# ML estimates for possibly hypothetical materials (not first-principles results)

CuCo2Te4 (space group C2/m) / ML-DFT (r2SCAN) / cohesive energy with spin-orbit coupling 3.12 eV/atom
C-terminated Ti3AlC(111)–Zn(0001) interface / ML-r2SCAN+rVV10 / spacing 1.56 Å
Ra8Sb5F (space group I-4) / ML-hybrid DFT (HSE06) / predicted least direct gap 1.26 eV
LiAlSi2C7 (space group F-43m) / ML-r2SCAN shifted to the HSE06 gap / efficiency of an ideal solar cell 0.5 μm thick by direct absorption 8.1 %
Na5GeAs3 (space group P2_1/c) / ML-r2SCAN+rVV10 / highest longitudinal phonon frequency at gamma 283 cm-1
CaLaCuSe3 (space group Cmcm) / ML-r2SCAN+rVV10 / distance to the next valence band 0.001 eV
SrLa2Au (space group Cmcm) / ML-DFT (r2SCAN) / formation energy with spin-orbit coupling -0.42 eV/atom
Y2ZnNi5Ir2 (space group P-3) / ML-DFT (r2SCAN) / reflectance (dip in reflectance) 54.5 %
AgSmCoUO6 (space group P21) / ML-r2SCAN+U+rVV10 (remark: 4f moments left out) / magnetisation 0.008 T
YFe2As3 (space group I4/mmm) / ML-r2SCAN+rVV10 / volume 17.8 Å³ per atom
BaZnAs2O7 (space group P1) / ML-r2SCAN+U / Young's modulus 75 GPa
Ba2Bi2O2S3 (space group C2/m) / ML-DFT (r2SCAN) / mean phonon frequency 180 cm-1
Pd7Bi2 (space group P4_2/mnm) / ML-DFT (r2SCAN) / least unscreened plasma energy over polarisations 3.30 eV
Nb2Pt5GaB2 (space group P4/mbm) / ML-DFT (r2SCAN) / unscreened plasma energy of free electrons 3.71 eV
LaZn10Sn (space group Amm2) / ML-DFT (r2SCAN) / least unscreened plasma energy over polarisations 3.96 eV
ordered CuSe0.2S0.8 (space group P-1) / ML-r2SCAN+rVV10 / elastic constant (C66) 24.0 GPa
HfGaAl2 (space group P4/mmm) / ML-DFT (r2SCAN) / wavelength (dip in reflectance) 536 nm
C14H14N2O4S (space group P-1) / ML-DFT (r2SCAN) / r2SCAN gap without the coupling 2.41 eV
Ru2CoGa (space group Fm-3m) / ML-DFT (r2SCAN) / transverse sound speed 3.19 km/s
KLiCd3O4 (space group Cm) / ML-r2SCAN shifted to the HSE06 gap / direct absorption at 589 nm 2.4 per μm
Ba2CaAg2 (space group P4/mbm), neutral vacant Ag site, Ag-rich / ML-DFT (r2SCAN) / change of net moment 0.00 μB
Sr2Sn (space group Pnma), Eu substituting for Sr / ML-r2SCAN with HSE06 band edges (remark: further charges may be stable) / transition level below conduction band (0/-1) 0.09 eV
Cu2GeTe2Se (space group Imm2) / ML-DFT (r2SCAN) / unscreened plasma energy of free electrons 1.88 eV
TlFe7Mo12O48 (space group P1) / ML-r2SCAN+U / largest atomic moment 4.1 μB